{"compound": "BaCa3Se4", "space_group": "P63/mmc", "method": "ML-r2SCAN+rVV10", "shear modulus μ [GPa]": 31}
{"compound": "CsNaTiF6", "space_group": "Pbcm", "system": "Va(F) center", "method": "ML-r2SCAN with HSE06 band edges", "remark": "further charges may be stable", "transition level ε(0/+1) measured from the VBM [eV]": 5.6}
{"compound": "Rb2CaThO4", "space_group": "P2/m", "method": "ML-DFT (r2SCAN)", "electron effective mass m* [m_0]": 0.6}
{"compound": "CsAcS2", "space_group": "P6_3/mmc", "method": "ML-r2SCAN and r2SCAN+rVV10", "electronic dielectric constant": 4.2}
{"compound": "SrAg(SeO3)2", "space_group": "C2/c", "system": "Al(Ag) center", "method": "ML-hybrid DFT (HSE06)", "remark": "further charges may be stable", "transition level ε(-1/0) measured from the VBM [eV]": 2.2}
{"compound": "amorphous B53Zr36N11 at 3.109 g/cm³", "method": "ML-r2SCAN+rVV10", "remark": "a learned potential made the glass", "modulus of elasticity [GPa]": 361}
{"compound": "CB4O8", "space_group": "Pnma", "system": "(100) facet", "method": "ML-DFT (r2SCAN)", "ionization potential (IP) [eV]": 8.8}
{"compound": "BaSrAlVO6", "space_group": "P-1", "method": "ML-DFT (r2SCAN)", "hole mass [m_0]": 2.7}